Machine-learning estimates, not calculations

| Formula | Symmetry | Case | Method | Result |
|---|---|---|---|---|
| ZrO2 | P21/c | diffusing Zn interstitials with charge +2, monoclinic | ML-r2SCAN | hopping barrier for long-range diffusion 2.16 eV |
| rhombohedral LaAlO3 | - | mobile interstitial Ag with charge 0 | surrogate r2SCAN | energy barrier for diffusion (excluding formation) 1.08 eV |
| TaN | P-6m2 | vacancy-mediated Na diffusion, WC-type, on Ta's site, paired with a vacancy of Ta | ML-estimated r2SCAN | long-range migration barrier 3.49 eV |
| 3C-SiC | - | +2 state of Cd on the Si site paired with a Si vacancy | ML-r2SCAN | migration barrier 4.63 eV |
| AlAs | F-43m | vacancy-mediated O_As (V_As partner), q = +2, zinc-blende | estimated HSE06 | long-range migration barrier 2.62 eV |
| MoS2 | P63/mmc | Y atom at an interstitial site with charge +3, bulk 2H | ML-predicted r2SCAN | migration barrier 1.49 eV |
| C | - | mobile interstitial Ti carrying total charge +2, diamond-cubic | ML-predicted HSE06 | rate-limiting migration barrier 2.33 eV |
| bixbyite Sc2O3 | - | W on interstitial sites in charge state +4 | ML-estimated HSE06 | long-range migration barrier 2.26 eV |
| GeO2 | - | B(i)(+3), rutile | estimated r2SCAN | migration barrier 0.99 eV |
| zinc-blende ZnS | - | interstitial As atom [+3] | ML-estimated r2SCAN | migration barrier 1.19 eV |
| CaF2 | - | interstitial Se carrying total charge 0, fluorite-type | estimated r2SCAN | migration barrier 0.72 eV |
| CdTe | F-43m | Se_Te–V_Te complex in the 0 charge state, zinc-blende | surrogate r2SCAN | migration barrier 1.62 eV |
| ZnSe | F-43m | interstitially diffusing S carrying total charge +2, zinc-blende | estimated r2SCAN | migration energy 0.77 eV |
| SnO | P4/nmm | As migration by the vacancy mechanism, tetragonal, on O's site, paired with a vacancy of O, charge +1 | ML-estimated r2SCAN | long-range migration barrier 1.71 eV |
| TiSi2 | - | Mg substituting Si and migrating via a Si vacancy, C54 | ML-predicted r2SCAN | energy barrier for diffusion (excluding formation) 1.25 eV |
| YOF | - | Fe_int in charge state +2, rhombohedral | ML-HSE06 | migration energy 2.14 eV |
| GaP | F-43m | interstitial Co with charge 0, zinc-blende | ML-r2SCAN | diffusion barrier 0.46 eV |
| Cu2O | Pn-3m | +4 state of interstitially diffusing C, cuprite | estimated r2SCAN | long-range migration barrier 1.17 eV |
| Y3Al5O12 | - | interstitial B atom, q = +1, garnet | ML-estimated r2SCAN | rate-limiting migration barrier 1.31 eV |
| WS2 | - | +3 state of Ta in interstitial configuration, bulk 2H | ML-predicted r2SCAN | rate-limiting migration barrier 1.38 eV |
| HfO2 | Pca21 | 0 state of diffusing Cu interstitials, polar orthorhombic | ML-predicted r2SCAN | kinetic barrier to long-range diffusion 1.21 eV |
| HfZrO4 | Pc | +3 state of Fe in interstitial configuration, ordered ferroelectric | ML-estimated HSE06 | migration enthalpy 2.43 eV |
| zinc-blende GaSb | - | +2 state of Ca_int | ML-estimated r2SCAN | migration enthalpy 1.3 eV |
| rutile SnO2 | - | W interstitial [+1] | estimated r2SCAN | migration energy 1.35 eV |